Machine-learned estimates follow: all values approximate what the named method would give, and none is a calculation or measurement. Some random noise has been added.

The value we adopt for the surrogate r²SCAN segregation energy (energy change on moving the dopant from inside the semiconductor to its most stable interface site) of substitutional tellurium on the Si site at the IrO2/Si(111) interface (remark: an idealized interface) is -3.4 eV.
Checked the surrogate r²SCAN segregation energy (minimum dopant energy over interface sites minus its energy within the semiconductor) for selenium substituting for Si at the interface that Si(001) forms with a-Hf2La2O7 (remark: an idealized interface; a learned potential made the glass) and got about -0.46 eV.
The short answer is that the surrogate r²SCAN solute segregation energy (energy with the dopant at its preferred interface site less that with it in the semiconductor) for a single lithium interstitial sitting between the Y5Ge3 film and the Si(001) surface (remark: an idealized interface) is -0.3 eV.
When the boron-on-Si substitution at the buried interface of a-Lu0.8Ti0.2O1.6-covered Si(001) (remark: an idealized interface; a learned potential made the glass) is treated with surrogate r²SCAN, the segregation energy per atom (most stable interface position minus a position inside the semiconductor) is about -0.60 eV.
The surrogate r²SCAN data give the interface segregation energy for the Sb_Ge substitutional defect sitting between the a-HfO2 film and the Ge(001) surface (remark: an idealized interface; a learned potential made the glass) as -0.1 eV.
In the surrogate r²SCAN description of an interstitial platinum atom at the interface that Si(110) forms with Ca5Ge3 (remark: an idealized interface), the best-site segregation energy is -2.7 eV.
For Mg2La (relaxed from COD 2206344) on Si(111) with the B_i defect at the interface (remark: an idealized interface), the surrogate r²SCAN segregation energy per dopant atom is -3.7 eV.
According to surrogate r²SCAN, the bulk-to-interface segregation energy for a substitutional bismuth atom at the junction of TaC (rock salt) and Ge(001) (remark: an idealized interface) equals about -0.6 eV.
Note on the ScRh3/SiGe(001) heterointerface hosting an extra silver atom between lattice sites (remark: an idealized interface): dopant segregation energy (positive if the dopant prefers the semiconductor interior to every interface site) with surrogate r²SCAN is -2.0 eV.
Modelling one zinc atom in an interstitial position at the junction of Zr2Cu and Si(001) (remark: an idealized interface) with surrogate r²SCAN, one finds that the interfacial dopant segregation energy is -2.7 eV.
Estimated dopant segregation energy for one sodium atom in an interstitial position at the interface between Er5Si3 and Si(001) (remark: an idealized interface) (surrogate r²SCAN): -1.8 eV.
The dopant segregation energy (best interface site relative to the semiconductor interior, negative if the interface is preferred) obtained with surrogate r²SCAN for interstitial sodium at the junction of a-HfO2 and Si(001) (remark: an idealized interface; a learned potential made the glass) is -3.4 eV.
With the surrogate r²SCAN functional, the best-site segregation energy for the Nb_i defect at the boundary between Si(111) and a film of Zn (remark: an idealized interface) works out to -2.3 eV.
Evaluating the interfacial dopant segregation energy for the selenium-on-Si substitution in the interfacial region of Sr/Si(110) (remark: an idealized interface) with surrogate r²SCAN gives -4.7 eV.
For reference, the surrogate r²SCAN solute segregation energy (energy with the dopant at its preferred interface site less that with it in the semiconductor) for zinc at a site normally held by Si located at the Si(110)/Yb (fcc) boundary (remark: an idealized interface) is -1.62 eV.
The segregation energy (dopant energy at the best interface site minus that inside the semiconductor) for interstitial scandium at the buried interface of Pd2Ga-covered Si(110) (remark: an idealized interface), according to surrogate r²SCAN, is -2.40 eV.
Entry for a substitutional magnesium atom at the interface between a-Ta0.7Ga0.3O2.2 and Si(001) (remark: an idealized interface; a learned potential made the glass): surrogate r²SCAN segregation energy (energy change on moving the dopant from inside the semiconductor to its most stable interface site) = -3.0 eV.
